Surrogate-model predictions

## rutile tin dioxide in P42/mnm, no. 136, Fe_Sn–P_Sn
ML-HSE06 hybrid DFT results
pairing energy (positive means attraction) for (Fe_Sn–P_Sn) (q = +3) formed from Fe_Sn (q = +2) + P_Sn (q = +1): -0.12 eV

## cubic yttrium oxide, Ge_Y–Na_Y
estimated HSE06 hybrid DFT results
remark: shallow levels aren't counted
ε(0/-) − Ev: 1.05 eV

## bixbyite indium oxide, La_In–Mg_In
surrogate HSE06 hybrid DFT results
pairing energy (positive means attraction) for EF = Ev + Eg/2: 0.09 eV

## 4H-silicon carbide in P63mc, no. 186, Zn_C–V_C
estimated HSE06 hybrid DFT results
pairing energy (positive means attraction) for (Zn_C–V_C) (q = -2) formed from Zn_C (q = -2) + V_C (q = 0): 1.8 eV

## hexagonal La2O3 in P-3m1, N on O's site next to interstitial C
ML-HSE06 hybrid DFT results
pairing energy (positive means attraction) for neutral defects: 1.85 eV

## polar orthorhombic hafnium oxide in Pca21, no. 29, As_O–W_Hf
estimated HSE06 hybrid DFT results
remark: shallow levels aren't counted
ε(3+/+) − Ev: 1.9 eV

## 2H-tungsten diselenide, Sc_W–Cr_i
surrogate HSE06 hybrid DFT results
pairing energy (positive means attraction) for (Sc_W–Cr_i) (q = -1) formed from Sc_W (q = -2) + Cr_i (q = +1): 1.47 eV

## HZO (HfZrO4) in Pc, no. 7, Cd_Hf–Si_Hf, an ordered alloy
estimated HSE06 hybrid DFT results
pairing energy (positive means attraction) for (Cd_Hf–Si_Hf) (q = -4) formed from Cd_Hf (q = -2) + Si_Hf (q = -2): -0.13 eV